In place of calculations or measurements, all entries below give a machine-learned model's estimate of what the named method would yield. Some random noise has been added.

Applied to the nearest-neighbour configuration of the N_i defect and the Cl_O substitutional defect in TiO2 (I41/amd) (remark: all defects neutral), ML-estimated HSE06 gives the defect-defect binding energy as about 1.74 eV.
Entry for a defect pair in GaN (P63mc) with the Te_N substitutional defect next to an interstitial Hf atom (remark: all defects neutral): ML-estimated HSE06 defect-defect binding energy = -0.6 eV.
For a complex of the La_B substitutional defect and the Sc_B substitutional defect at nearest-neighbour separation in BN (F-43m), ML-estimated HSE06 gives the association energy (energy released on pairing, with all species neutral) as about 0.2 eV.
The ML-estimated HSE06 prediction for the binding energy (energy released when two neutral defects form a neutral pair) of Mn occupying one W site immediately neighbouring an extra S atom on the monolayer in monolayer WS2 is about 1.47 eV.
Q: What is the ML-estimated HSE06 neutral complex binding energy for the Ge_Mg substitutional defect and substitutional Br on the O site on neighbouring sites in MgO? A: 0.52 eV.
With the ML-estimated HSE06 functional, the defect-defect binding energy for a complex of substitutional Br and an interstitial O atom at nearest-neighbour separation in C (remark: all defects neutral) works out to 3.9 eV.
Here the neutral-pair binding energy (positive when the pair is more stable than its separate neutral parts) for an extra H atom between lattice sites and the Pd_Zn substitutional defect side by side in ZnTe (F-43m) is given by ML-estimated HSE06 as about 1.94 eV.
Method: ML-estimated HSE06; property: binding energy (separated minus paired, all defects neutral); structure: the nearest-neighbour pair of substitutional Mo on the B site and one Bi atom in place of a host B atom in cubic BN; value: 0.0 eV.
The ML-estimated HSE06 number for the binding energy (separated minus paired, all defects neutral) of Hf occupying one Zn site in the first coordination shell of S on the O sublattice in InGaZnO4 (P2/m) is -1.2 eV.
In this work, the neutral-state binding energy for the nearest-neighbour configuration of Cu at an interstitial site and In at a site normally held by Zn in ZnTe (F-43m) at the ML-estimated HSE06 level is about 0.63 eV.
The ML-estimated HSE06 result for the pair stabilization energy (energy saved by combining two neutral defects into a neutral complex) of a complex of one Zr atom in an interstitial position and an interstitial Ru atom at nearest-neighbour separation in AlAs is 1.67 eV.
ML-estimated HSE06 predicts the pairwise binding energy for a defect pair in InP (F-43m) with a single As atom replacing In next to Mn on the In sublattice (remark: all defects neutral) to be about 0.8 eV.
In this work, the association energy (energy released on pairing, with all species neutral) for a defect pair in bulk hexagonal BN with the Si_N substitutional defect next to one Nb atom in place of a host B atom at the ML-estimated HSE06 level is about 5.80 eV.
